Learned estimates of DFT results for possibly hypothetical materials

- Y solute in Au at 750 K: ML-r²SCAN free energy of segregation to grain boundaries -0.40 eV
- Rh in an hcp Co matrix (T = 750 K): ML-r²SCAN free energy of segregation to grain boundaries -0.18 eV